Values estimated by a neural network (not calculations).

ML-r2SCAN with hybrid band edges predicts that an Au2Si2O7/4H-SiC stack (remark: a learned potential made the glass; this method failed a lab check) has a conduction band offset ΔE_c (positive if lower in 4H-SiC) of 0.64 eV.
ML-r2SCAN meta-GGA predicts that a (100) slab of Nd-Mg-Pd compound NdMgPd4 in F-43m has a WF of 3.88 eV.
ML-r2SCAN meta-GGA gives the In-Au-Sn compound In3Au4Sn2 in C2/m a predicted band-gap energy of 0.00 eV.
ML-DFT (PBEsol) gives the Mg-Pd-Ag compound Mg2PdAg in Fm-3m a resistivity ρ at 300 K of 4.30 μΩ-cm.
ML-r2SCAN meta-GGA gives the HfO2–OsTc interface (remark: a learned potential made the glass) an ideal work of separation with unrelaxed surfaces of 2.50 J/m².
ML-r2SCAN+rVV10 with HSE06 band edges predicts that Ta (110)/4H SiC (10-10) (remark: this method failed a lab check) has an electron Schottky barrier of 1.49 eV.
ML-r2SCAN+rVV10 with HSE06 band edges gives a MgO (100)/CaGeN2 (101) stack a valence band offset ΔE_v (positive if lower in CaGeN2) of -1.81 eV.
ML-r2SCAN meta-GGA predicts that the La-Cu-Al compound LaCu6Al2 in P-3m1 has a predicted band-gap energy of 0.00 eV.
ML-HSE06+SOC predicts that the In0.875Al0.125Sb/Hg0.125Cd0.25Mg0.625Te interface, strained to In0.75Ga0.25Sb (001) (remark: this method failed a lab check) has a conduction band offset ΔE_c (positive if lower in In0.875Al0.125Sb) of 0.62 eV.
ML-r2SCAN+rVV10 with HSE06 band edges gives Ag3Sn (100)/CuAlS2 (101) (remark: this method failed a lab check) an electron Schottky barrier of 1.82 eV.
ML-r2SCAN+rVV10 gives the (110) Ca3AsI3 surface in I4_132 (from the bulk band edges) a valence band maximum below the vacuum level of 5.19 eV.
ML-r2SCAN meta-GGA predicts that the La-Pd-In compound La3PdIn5 in P-62m has a predicted band-gap energy of 0.00 eV.
ML-r2SCAN meta-GGA gives aluminum calcium oxide (Al4CaO7) in Pc (remark: without LO-TO splitting) an ω_max(Γ) of 974 cm^-1.
ML-r2SCAN+U predicts that barium bismuth nickel oxide (BaBi2NiO5) in Immm has a predicted band-gap energy of 1.41 eV.
ML-r2SCAN meta-GGA predicts that Na2SrSnS4 in R3c has a static dielectric constant of 10.2.
an ML model of a dielectric-dependent hybrid+SOC predicts that the β-Al1.25Ga0.75O3/β-Ga2O3 interface, strained to β-Ga2O3 (−201) (remark: this method failed a lab check) has a valence band offset ΔE_v (positive if lower in β-Ga2O3) of -0.26 eV.